Estimated by a model fitted to DFT

{"formula": "zinc-blende InP", "sg": "F-43m", "case": "Be_i-Ni_i pair", "xc": "ML-HSE06", "remark": "shallow levels aren't counted", "transition level for +2/0 relative to the VBM [eV]": 1.24}
{"formula": "HfZrO4", "sg": "Pc", "case": "vacancy of Hf next to interstitial Co, an ordered alloy", "xc": "ML-predicted HSE06", "remark": "shallow levels aren't counted", "-2/-3 ionization level above the VBM [eV]": 3.92}
{"formula": "zinc-blende AlAs", "sg": "F-43m", "case": "Al_As-Fe_Al pair", "xc": "ML-estimated HSE06", "remark": "shallow levels aren't counted", "transition level above valence band (0/-1) [eV]": 1}
{"formula": "anatase TiO2", "case": "Na at a site normally held by Ti directly beside one Mo atom in place of a host Ti atom", "xc": "estimated HSE06", "remark": "shallow levels aren't counted", "transition level above valence band (+3/+2) [eV]": 0.82}
{"formula": "monoclinic ZrO2", "sg": "P21/c", "case": "aluminum substituting for zirconium next to substitutional indium on the zirconium sublattice", "xc": "ML-predicted HSE06", "remark": "shallow levels aren't counted", "thermodynamic charge transition level (0/-2) from the valence band [eV]": 1.51}
{"formula": "diamond", "case": "O on C's site next to interstitial N", "xc": "ML-estimated HSE06", "remark": "shallow levels aren't counted", "transition level above valence band (+1/0) [eV]": 1.8}
{"formula": "diamond cubic Si", "sg": "Fd-3m", "case": "nearest-neighbour configuration of a single Ag atom replacing Si and Te on the Si sublattice", "xc": "surrogate HSE06", "remark": "shallow levels aren't counted", "E(+1/0) − E_VBM [eV]": 0.41}
{"formula": "zincite (ZnO)", "case": "Ga replacing an O atom next to a C_i interstitial", "xc": "ML-estimated HSE06", "remark": "shallow levels aren't counted", "+3/+1 charge-state transition energy above the VBM [eV]": 0.77}
{"formula": "bixbyite In2O3", "sg": "Ia-3", "case": "nearest-neighbor pair of an iron atom at an interstitial site and germanium on the indium site", "xc": "ML-HSE06", "remark": "shallow levels aren't counted", "position of the +2/+1 level above the VBM [eV]": 2.22}
{"formula": "cubic Sc2O3", "sg": "Ia-3", "case": "yttrium at a scandium site next to a vacancy on the oxygen site", "xc": "surrogate HSE06", "remark": "shallow levels aren't counted", "-1/-2 level, VBM-referenced [eV]": 5.63}
{"formula": "zinc-blende GaP", "case": "C at a Ga site next to a H interstitial", "xc": "surrogate HSE06", "remark": "shallow levels aren't counted", "(+2/0) level measured from the valence band maximum [eV]": 0.57}
{"formula": "cubic BN", "case": "nearest-neighbor pair of Ta replacing a B atom and a C_B substitution", "xc": "surrogate HSE06", "remark": "shallow levels aren't counted", "position of the +3/+2 level above the VBM [eV]": 2.41}